Compound  Symmetry  System  Functional  Remark  Result
Tl3U3NpS8  R-3m  -  ML-HSE06  -  predicted band gap E_g 0.7 eV
AlTeF  P6₃/mmc, #194  -  ML-r2SCAN  -  ΔE_f -1.8 eV/atom
amorphous Te54N46 oxide  -  -  ML-r2SCAN with HSE06's shift  a learned potential made the glass; this method failed a lab check  predicted optical band gap E_g from the Tauc plot 3.7 eV
Ta₀.₇Si₀.₃O₂.₃₅ glass  -  -  ML-r2SCAN  a learned potential made the glass  static relative permittivity ε_r 12
L12 Au₃Cu  -  (100) surface plane  ML-r2SCAN  -  work function φ 4.9 eV
WSi  P4/mmm, #123  (001) surface plane  ML-PBEsol  -  surface energy σ 2.7 J m-2
Ba3Ge4S  I4/mcm  -  ML-r2SCAN  -  elastic shear modulus 22 GPa
crystalline W₃Cr/HfSiO₄, with 4.5 O/nm² at the interface  -  -  ML-r2SCAN  a learned potential made the glass; this method failed a lab check  metal gate effective work function 4.5 eV
Pt₂Sn₂NiMnHf₆Ba₃  P4/mmm, #123  -  ML-r2SCAN  -  Drude plasma frequency 2.5 eV
ordered Sn₀.₅Ge₀.₅S  Pmc2₁, #26  -  ML-r2SCAN+rVV10  -  r2SCAN-BTE orientationally averaged lattice thermal conductivity at room temperature in the isotopically pure limit 2.6 W/(m·K)
SnAgNaTe₂  P4/nmm, #129  H interstitial (Hᵢ)  an ML model of the study of a defect (r2SCAN+rVV10, against HSE06's band edges)  further charges may be stable  mid-gap defect formation energy in the most favourable chemical-potential limit 1.7 eV
SrCa4P8  C2/m  C on P's site, in the growth that favours it most  ML-r2SCAN with HSE06 band edges  further charges may be stable  ΔH_f (E_F = E_VBM + E_g/2) 2.9 eV
ordered Hf₂Ga₀.₅Al₀.₅  P4/mcc, #124  (102) surface plane  ML-r2SCAN+rVV10  -  work function φ 3.9 eV
single-layer GaSe/Ag(111) interface  -  -  ML-r2SCAN+rVV10  -  unrelaxed work of separation W_sep 0.5 J m-2
TiAl₃(112) [I4/mmm] deposited on ZrSiO₄(100) [I4₁/amd]  -  -  ML-r2SCAN+rVV10  this method failed a lab check  work of separation W_sep 1.2 J m-2
Cr₁₂Al₂Mn₃Se₂₄  I4̄m2, #119  -  ML-HSE06  -  predicted band gap E_g 0.8 eV
Sr2YSnN3  P21/m  Sr on N's site  ML-HSE06  further charges may be stable  (0/-1) acceptor level above the valence band 1.1 eV
Sc₄SbAsO₉  Cm, #8  -  ML-r2SCANh  without LO-TO splitting  maximum zone-center phonon frequency (no LO-TO splitting) 753 cm^-1
amorphous Pr0.7Si0.3O1.65 on Si  -  -  ML-r2SCAN with hybrid band edges, after melting in r2SCAN  this method failed a lab check; 4f levels left out  ΔE_c (Pr₀.₇Si₀.₃O₁.₆₅ relative to Si) 2.2 eV
Mo₅La₂B₄  C2/m, #12  (110) surface plane  ML-r2SCAN  -  surface energy σ 1.7 J m-2
single-layer HfS₂/Y(0001) interface  -  -  ML-r2SCAN+rVV10  -  unrelaxed work of separation W_sep 2.6 J m-2
boron silicon oxynitride glass (B₀.₅₈Si₀.₄₂O₁.₄₂N₀.₁₉₄)  -  -  ML-r2SCAN  a learned potential made the glass  static relative permittivity ε_r 3.8
BGeF₅  I4/mmm, #139  -  ML-r2SCAN  -  static k value 15
disodium metasilicate  C2/m, #12  (101) surface plane, from the bulk band edges  ML-HSE06  -  IP 6.1 eV